Ga$_{0.875}$Al$_{0.125}$N/GaAs heterojunction on In$_{0.1875}$Ga$_{0.8125}$N(0001)
functional: ML-HSE06 + SOC
remark: this method failed a lab check
conduction band offset E$_c$(second layer) − E$_c$(first layer): -0.35 eV

Al$_2$O$_3$ (01−12) (corundum type)–CuAu (101) interface
functional: ML-r2SCAN+rVV10 with HSE06 band edges
n-type barrier height: 4.38 eV

Co$_2$B$_6$O$_9$AtF$_2$(PO$_3$) (R3, #146)
functional: ML-r2SCAN+U+rVV10
incompressibility: 74 GPa

LaRbTeO5 (Pnma)
functional: ML-r2SCAN meta-GGA
E$_f$: -2.18 eV per atom

BiTi$_2$O$_6$ (C2/m, #12), antisite Bi on the Ti sublattice, in the growth that favours it most
functional: ML-r2SCAN with HSE06 band edges
remark: further charges may be stable
defect formation enthalpy with the Fermi energy at midgap: 1.43 eV

a-Hf$_{23.7}$Al$_{15.8}$O$_{39.3}$N$_{21.2}$
functional: ML-r2SCAN meta-GGA
remark: a learned potential made the glass
DC dielectric constant: 17.8

amorphous Ga66Si25In9 oxide
functional: ML-r2SCAN+rVV10
remark: a learned potential made the glass
Young modulus: 95 GPa

Mg (0001)/single-layer α-In$_2$Se$_3$ (octahedral In down)
functional: ML-r2SCAN+rVV10
work of adhesion W$_{adh}$ for rigid separation: 3.43 J m⁻²

bilayer Sb2SSe2
functional: ML-r2SCAN+rVV10
remark: this method failed a lab check
work of adhesion (W$_{ad}$): 0.300 J m⁻²

CsInGe$_2$I$_6$ (R3, #146)
functional: ML-r2SCAN+rVV10, averaged at 300 K
average effective mass of holes: 0.230 m_0

Cl in the Mo matrix (T = 850 K)
functional: ML-r2SCAN meta-GGA
free energy of solute segregation to grain boundaries: -2.20 eV

rhombohedral oxyfluoride-structured YOF (0001)–TiN (001) interface
functional: ML-r2SCAN+rVV10 with HSE06 band edges
n-type barrier height: 1.46 eV